We used a machine-learned model to estimate what the named method would give for every value below; these are not calculations or measurements. Some random noise has been added.

Checked the surrogate HSE06 pair binding strength (energy by which the neutral pair lies below its separate neutral constituents) for the nearest-neighbour configuration of the S_Te substitutional defect and C at a site normally held by Te in CdTe and got about 0.2 eV.
Within surrogate r2SCAN, the best-site segregation energy for the Fe_i defect at the VGe2/Si(111) interface (remark: an idealized interface) comes to -2.6 eV.
The value we adopt for the surrogate r2SCAN interface segregation energy of the Li interstitial at the boundary between SiGe(110) and a film of Tl (hcp) (remark: an idealized interface) is -1.42 eV.
Estimated interfacial dopant segregation energy for an interstitial Cl atom at the boundary between Si(110) and a film of Nb (bcc) (remark: an idealized interface) (surrogate r2SCAN): about -2.9 eV.
For interstitial Nb next to one Pt atom in an interstitial position in SiGe (F-43m), we find the surrogate HSE06 binding energy (energy released when two neutral defects form a neutral pair) to be 0.95 eV.
If surrogate HSE06 is used for the Mn-on-N substitution in the first coordination shell of Pt substituting for Si in orthorhombic Si2N2O, the resulting pair stabilization energy (energy saved by combining two neutral defects into a neutral complex) is about 5.1 eV.
